Approximate values from a learned model for materials that may not exist:

At the ML-r2SCAN+rVV10 level, Ca(111) [Fm-3m] grown on InGaN2(010) [Pmc2_1] [wurtzite (10-10)] (remark: this method failed a lab check) shows an ideal work of separation (W_sep) of 2.49 J m⁻². At the ML-r2SCAN+rVV10 level, TaN(100) [Fm-3m] grown on TiSi2(111) [Fddd] (remark: this method failed a lab check) shows an ideal work of separation (W_sep) of 1.94 J m⁻². According to ML-r2SCAN+rVV10, AlGaAs2(100) [P-4m2] [zincblende (110)] grown on Ca2AsI(10-14) [R-3m] (remark: this method failed a lab check) has an ideal work of separation (W_sep) of 0.68 J m⁻². At the ML-r2SCAN+rVV10 level, R-3m NaScO2(10-14) on R-3m MgCN2(01-12) (remark: this method failed a lab check) shows an ideal work of separation (W_sep) of 0.69 J m⁻². At the ML-r2SCAN+rVV10 level, F-43m GaSb(110) on P-4m2 AlInAs2(112) [zincblende (110)], fit 3 (remark: this method failed a lab check) shows an ideal work of separation (W_sep) of 1.18 J m⁻². According to ML-r2SCAN+rVV10, In2Si2O7(010) [C2/m] grown on La2O2S(01-11) [P-3m1] (remark: this method failed a lab check) has an ideal work of separation (W_sep) of 1.44 J m⁻². According to ML-r2SCAN+rVV10, Fm-3m LaS(100) on R-3m Sr2NBr(0001), fit 3 (remark: this method failed a lab check) has an ideal work of separation (W_sep) of 0.44 J m⁻². At the ML-r2SCAN+rVV10 level, I4/mmm ZrAl3(101) on Fm-3m RbBr(100) (remark: this method failed a lab check) shows an ideal work of separation (W_sep) of 0.37 J m⁻².